Compound & Theory & ΔG_seg at grain boundaries [eV] \\
\hline
Al alloyed with C (T = 900 K) & ML-DFT (r2SCAN) & -0.45 \\
Ni alloyed with Y (T = 400 K) & ML-DFT (r2SCAN) & -1.69 \\
Tl in Pt at 400 K & ML-DFT (r2SCAN) & -0.49 \\
Cu alloyed with Br (T = 850 K) & ML-DFT (r2SCAN) & -1.10 \\